# A fitted model's guesses for possibly hypothetical materials

Formula, Method, Remark, Work per unit area to separate the interface into two free surfaces [J/m2]
hexagonal SrAg5(0001)/GaSe(0001) (P6_3/mmc) junction, ML-r2SCAN+rVV10, this method failed a lab check, 0.54